Y3LaCa8 [P3m1] by ML-r2SCAN → ε1 at 633 nm -7.4
orthorhombic Pd5AuGa6 [Immm] by ML-r2SCAN → ε1 at 633 nm -6.6
Ca3ZnO [Pm-3m] by ML-r2SCAN+rVV10 → ε1 at 633 nm 0.8
hexagonal TiPtAl [P-62m] by ML-r2SCAN → ε1 at 633 nm -0.4
orthorhombic Y2NiGe4 [Amm2] by ML-r2SCAN → ε1 at 633 nm 2.9
tetragonal La2SrPt3Ni4 [P-4m2] by ML-r2SCAN → ε1 at 633 nm -0.6
orthorhombic Zr6Fe2Pt [Immm] by ML-r2SCAN → ε1 at 633 nm -0.8
trigonal GeTeS [P3m1] by ML-r2SCAN+rVV10 → ε1 at 633 nm 4.2
tetragonal Y5CS4 [I4/mmm] by ML-r2SCAN → ε1 at 633 nm -0.8
Y3Al3ZnAg4Au4 [C2/m] by ML-r2SCAN → ε1 at 633 nm -7.8
hexagonal Ca5GeIrPd [P-6] by ML-r2SCAN → ε1 at 633 nm -1.2
tetragonal Ba2Bi4P [I4/mmm] by ML-r2SCAN+rVV10 → ε1 at 633 nm -9.9